Surrogate-model predictions for real and hypothetical materials:

ML-r2SCAN meta-GGA run on iron-niobium-cobalt-silicon glass (58 at.% Fe, 23 at.% Nb, 11 at.% Co and 8 at.% Si) (remark: a learned potential made the glass) finished: density = 7.88 g/cm^3
ML-DD-RSH-CAM run on orthorhombic AgS2Y (space group P2_12_12_1), substitutional Zr on the Y site (Zr_Y) (remark: further charges may be stable) finished: (0/+1) charge transition level above the VBM = 1.94 eV
ML-r2SCAN meta-GGA run on orthorhombic GeSc2Sn(013) (space group Imma) finished: WF = 3.91 eV
ML-r²SCAN+rVV10 run on monoclinic C2Cl9Gd5(110) (space group P2_1/c), from the bulk band edges finished: ionisation energy = 5.06 eV
an ML model of the study of a defect (r²SCAN, against HSE06's band edges) run on tetragonal AgBS2 (space group I-42d), substitutional Bi on the S site (Bi_S) (remark: further charges may be stable) finished: ΔHf of the defect at EF = E_VBM + Eg/2 in its most favorable growth limit = 3.23 eV
ML-r²SCAN+rVV10 run on PdSi(011) covered by Mg(0001) (remark: this method failed a lab check) finished: interface separation energy = 1.94 J/m2
ML-r²SCAN+rVV10 with HSE06 band edges run on Pm-3m VTc(100) on P-3m1 BaMg2P2(0001), fit 2 (remark: this method failed a lab check) finished: φBn = 0.08 eV
ML-r2SCAN meta-GGA run on Mg3ZnSi (space group C2/m), neutral Si vacancy, Si-rich finished: defect formation enthalpy ΔHf = 0.81 eV